Formula & Symmetry & System & Method & Remark & Result \\
\hline
single-layer SnS/Cr(110) interface & - & - & ML-r2SCAN+rVV10 & - & Wad (unrelaxed) 4.2 J/m^2 \\
O6PdSr2Y & P2_1/c & - & ML-r2SCAN & - & plasma frequency 1.0 eV \\
amorphous Bi60Zr40 oxide & - & - & ML-r2SCAN+rVV10 & a learned potential made the glass & formation energy -2.3 eV atom⁻¹ \\
As2InSe3(10-1) slab & C2/m & - & ML-RPBE & - & RPBE-calculated adsorption energy E_ads for OH 0.5 eV \\
crystalline TiNbN2 on amorphous HfO2 & - & - & ML-r2SCAN & a learned potential made the glass & W_sep (unrelaxed) 1.9 J/m^2 \\
amorphous Sb77Mg14Al9 oxynitride with 23% N & - & - & ML-r2SCAN & a learned potential made the glass & formation energy -1.6 eV atom⁻¹ \\
La4O21Sc11(001) slab & P-1 & - & ML-PBEsol & - & γ_surf 1.2 J/m^2 \\
AcCuSb2(112) slab & I4/mmm & - & ML-r2SCAN+rVV10 & - & work function φ 3.8 eV \\
Pr2NiO4 & P42/ncm & - & ML-r2SCAN+U & without LO-TO splitting & highest optical phonon frequency at Γ 695 cm⁻¹ \\
Cu2CdGeS4 (copper cadmium germanium sulfide) & Pmn2_1 & Mg on the Ge site, at the chemical potential limit most favorable to the defect & ML-r2SCAN with HSE06 band edges & further charges may be stable & defect formation energy at mid-gap 1.6 eV \\
Ir3Y3Zn & Cmcm & neutral missing Ir atom, Ir-rich conditions & ML-r2SCAN & - & formation energy 1.8 eV \\
AgNO5Te(100) slab & Pbcn & - & ML-r2SCAN & - & E_vac − E_VBM 6.6 eV \\